Estimated by a model fitted to DFT

- alpha-quartz SiO<sub>2</sub> (P3<sub>2</sub>21, #154), Te-on-O substitution paired with a Sn-on-Si substitution (TeO–SnSi): estimated HSE (remark: shallow levels aren't counted) transition level below conduction band (+1/0) 5.61 eV
- wurtzite GaN (P6<sub>3</sub>mc, #186), vacancy on the N sublattice paired with a Ta-on-Ga substitution (VN–TaGa): ML-predicted HSE (remark: shallow levels aren't counted) transition level below conduction band (0/-1) 0.09 eV